Q: What does ML-r2SCAN+rVV10 give for C15H10S2Se in P21, no. 4?
A: The electron effective mass m* is 4.9 m₀.

Task: estimate the ML-DFT-r2SCAN result for CsSb(SeO4)F2 in Pna21.
Answer: electron effective mass m* 2.13 m₀

Task: estimate the ML-r2SCAN+rVV10 result for LaNa3Sc2Se6 in C2/m, no. 12.
Answer: electron effective mass m* 0.76 m₀

Task: estimate the ML-r2SCAN+U result for Mn2O12SrTi2Tm3 in P21/m, no. 11.
Answer: electron effective mass m* 2.8 m₀